# Predictions of a model fitted to DFT for materials that may not exist (not simulated directly)

At the ML-r2SCAN+rVV10 with HSE06 band edges level, Rhᵢ in Cu₃TaTeS₃ in R3m (in the growth that favours it most) (remark: further charges may be stable) shows a defect formation enthalpy with the Fermi energy at midgap of 2.17 eV.
According to ML-DFT (r2SCAN), K2Se5S2O8F18 in P212121 has a static dielectric constant ε_0 of 5.54.